Machine-learning estimates for known or invented materials (not simulated directly):

Calculations on NaSmS2(10-14) (R-3m) covered by cubic SrF2(110), fit 2 with ML-r²SCAN+rVV10 (remark: this method failed a lab check) yield a work of separation per unit area of 0.75 J/m^2.
With an ML model of a dielectric-dependent hybrid with spin–orbit coupling, we obtain for the β-(In0.125Ga0.875)2O3/β-Lu0.5In0.25Ga1.25O3 heterojunction, coherently strained to (001)-oriented β-Al0.5Ga1.5O3 (remark: this method failed a lab check) a conduction band offset (β-Lu0.5In0.25Ga1.25O3 relative to β-In0.25Ga1.75O3) of 0.39 eV.